These calculated values have been blurred a little, so none is exact

Calculations on a substitutional B impurity at the Ga site next to a substitutional C impurity at the Ga site in wurtzite gallium nitride in P63mc with approximate hybrid DFT (HSE06) yield a (+2/+1) double donor level above the valence band of -0.06 eV. With approximate hybrid DFT (HSE06), we obtain for a substitutional Ti impurity at the Hf site next to a substitutional Y impurity at the Hf site in ferroelectric orthorhombic hafnia a (0/−1) acceptor level above the valence band of 0.63 eV. Calculations on a vacancy on the Si sublattice next to H in an interstitial position in alpha-quartz silica in P3221 with approximate hybrid DFT (HSE06) yield a (+1/0) donor level above the valence band of 2.03 eV. With approximate hybrid DFT (HSE06), we obtain for C on O's site next to Y on Al's site in alpha-Al2O3 in R-3c (remark: C_O–Y_Al(+6) may not be converged; C_O–Y_Al(+4) may not be converged; the host may rearrange around C_O–Y_Al(+4); the host may rearrange around C_O–Y_Al(+6)) a (+6/+4) transition level above the valence band of 0.82 eV. With approximate hybrid DFT (HSE06), we obtain for an oxygen divacancy in sinoite (disilicon dinitride oxide) a (−1/−2) double acceptor level above the valence band of 6.3 eV. With approximate hybrid DFT (HSE06), we obtain for Mg on Ga's site next to a vacancy of Ga in beta-Ga2O3 in C2/m (remark: Mg_Ga–v_Ga(-1) has rearranged away from the named sites; Mg_Ga–v_Ga can rearrange into a lower defect) a (−1/−2) double acceptor level above the valence band of 1.82 eV. With approximate hybrid DFT (HSE06), we obtain for a substitutional O impurity at the C site next to a substitutional S impurity at the C site in 4H-silicon carbide (remark: O_C–S_C(+4) may not be converged) a (+4/+2) transition level above the valence band of 0.79 eV.